Neural-network predictions for known or invented materials (not simulated directly)

At the ML-PBEsol+U level, BaTa2V2O11 (space group R-3m) shows an ε_s of 28.5. According to ML-DFT (r2SCAN), CsInSb4 (space group Fdd2) has an ε_s of 14.8. According to ML-PBEsol+U, NaEuSbS4 (space group Ama2) has an ε_s of 12.5. According to ML-DFT (r2SCAN), BiB3O6 (space group Cc) has an ε_s of 9.7. At the ML-DFT (r2SCAN) level, Cs7Rb7Al6Ga26Ir4 (space group Cc) shows an ε_s of 18.8. At the ML-r2SCAN and r2SCAN+rVV10 level, CsTlBeSe3 (space group Cmcm) shows an ε_s of 14.2. At the ML-DFT (r2SCAN) level, BaMoO4 (space group I41/a) shows an ε_s of 9.5. According to ML-DFT (r2SCAN), La2B4O9 (space group P-1) has an ε_s of 11.5. At the ML-r2SCAN and HSE06 level, tristrontium silicate (space group I4/mcm) shows an ε_s of 17.8. According to ML-r2SCAN and r2SCAN+rVV10, La2ZnSe4 (space group P-1) has an ε_s of 16.8. At the ML-r2SCAN and r2SCAN+rVV10 level, Sr2HgSbAs (space group P-1) shows an ε_s of 19.7. At the ML-DFT (r2SCAN) level, Ni(AsF6)F (space group Imma) shows an ε_s of 4.27. At the ML-DFT (r2SCAN) level, NaZn(CO3)(OH) (space group Pmn2_1) shows an ε_s of 5.91. At the ML-DFT (r2SCAN) level, LiSm2HO3 (space group Immm) shows an ε_s of 25.3. According to ML-r2SCAN and HSE06, Mg2Cu(PO4)2 (space group C2/m) has an ε_s of 6.14. At the ML-DFT (r2SCAN) level, Sr2Ca4Si6Ge11O39 (space group P-1) shows an ε_s of 10.3. According to ML-DFT (r2SCAN), KLiThF6 (space group P-3) has an ε_s of 9.2. According to ML-DFT (r2SCAN), Na2BeAt4 (space group Ama2) has an ε_s of 7.6. According to ML-r2SCAN and HSE06, Ca3Ni6NO11 (space group P-1) has an ε_s of 11.2. According to ML-DFT (r2SCAN), Pr2Nd2Se3O4 (space group Amm2) has an ε_s of 20.0. At the ML-r2SCAN+U, with HSE06's ε∞ level, Li4Cu2TiSnO8 (space group Ibam) shows an ε_s of 22.8. At the ML-DFT (r2SCAN) level, ferric selenite (space group P2_1/c) shows an ε_s of 10.9. At the ML-r2SCAN, with HSE06's ε∞ level, LiSi3BO8 (space group P1) shows an ε_s of 4.93. According to ML-r2SCAN+U and HSE06, Ga2As3O8 (space group C2/c) has an ε_s of 8.5.